Estimated by a model fitted to DFT

Formula; Space group; Case; Functional; Remark; Result
4H-silicon carbide; -; (Cr_Si–Ga_Si) defect complex; estimated HSE06; shallow levels aren't counted; (0/-1) thermodynamic transition level above the valence band edge 0.99 eV
magnesia (MgO); -; (F_O–Cl_i) defect complex; surrogate HSE06; -; pair binding energy for Fermi level in the middle of the gap (energy released on pairing) 0.41 eV
cubic diamond (carbon); -; (Al_C–Bi_C) defect complex; ML-estimated HSE06; -; pair binding energy for neutral defects (energy released on pairing) 3.76 eV
indium(III) phosphide (InP); -; Mn_i diffusion, 3+ charge state; ML-predicted r2SCAN; -; migration barrier 1.21 eV
zinc telluride (ZnTe); -; (Ca_Zn–Te_i) defect complex; surrogate HSE06; shallow levels aren't counted; (+1/0) thermodynamic transition level above the valence band edge 0.3 eV
theta-aluminum oxide; -; complex formed by Y incorporated on the Al sublattice and the vanadium interstitial; ML-predicted HSE06; -; pair binding energy for Fermi level in the middle of the gap (energy released on pairing) 0.14 eV
anatase titania; -; (Ag_Ti–Fe_Ti) defect complex; estimated HSE06; shallow levels aren't counted; (-3/-4) thermodynamic transition level above the valence band edge 1.92 eV
zincblende boron arsenide; F-43m, No. 216; Ta–vacancy pair moving on the B sublattice, neutral charge state; estimated HSE06; -; migration barrier 4.02 eV